{"formula": "α-Ga2O3(0001)–Pt5Ga3 interface", "xc": "ML-r²SCAN with HSE06 band edges", "remark": "this method failed a lab check", "electron injection barrier [eV]": 1.23}